Rough figures, taken from calculations and perturbed at random

At the approximate hybrid DFT (HSE06) level, the Ga–P complex (Ga_Si–P_Si) in alpha-quartz SiO2 (remark: the host may rearrange around Ga_Si–P_Si(-2)) shows a (0/2−) thermodynamic transition level below the conduction band edge of 0.71 eV.